Properties predicted by machine learning for possibly hypothetical materials.

We ran ML-r²SCAN+rVV10 on the cubic Yb (100)/cubic YPt3 (100) interface and found that its contact potential difference is -2.6 eV.
We ran ML-r²SCAN+rVV10 on the orthorhombic Cu3Ge (001)/cubic VH2 (110) interface and found that its contact potential difference is 0.9 eV.
When tetragonal PtGeO4 (No. 109) is calculated with ML-DFT-r2SCAN, the largest energy harvesting figure of merit e_31,f²/ε is 0.1 GPa.
We ran ML-DFT-r2SCAN on trigonal Ga2Sc3VC2 (No. 156) and found that its C_abs/V of a small sphere in water (400–700 nm) is 18 μm²/μm³.
When CaBi3Mn2TiNbO12 (P21) is calculated with ML-r²SCAN+U, the spontaneous magnetization is 0.00 T.
We ran ML-r²SCAN+rVV10 on Sn0.5La0.28Si0.22O1.86 glass (remark: a learned potential made the glass) and found that its average bond distance is 2.15 Å.
When KLiAgSbS4 (P422) is calculated with ML-r²SCAN+rVV10 shifted to the HSE06 gap, the ideal solar cell efficiency η (thickness L = 0.5 μm, direct absorption) is 8 %.
When rhombohedral N16H39NaO6Si3 (No. 146) is calculated with ML-r²SCAN+rVV10, the predicted dE_g/d ln V is -3.5 eV.
We ran ML-r²SCAN+rVV10 on rhombohedral Bi14GdCa7PS32 (No. 166) and found that its first moment of the normalized phonon density of states is 170 1/cm.
When rhombohedral Ag3Sr2As (No. 166) is calculated with ML-DFT-r2SCAN, the 13 component of the elastic stiffness tensor in Voigt notation is 37 GPa.
When hexagonal LiLaNa (No. 194) is calculated with ML-DFT-r2SCAN, the energy of cohesion is 2.2 eV per atom.
We ran ML-DFT-r2SCAN on tetragonal Mg5Cu2Ru (No. 139) and found that its Re(ε) at 633 nm is -4.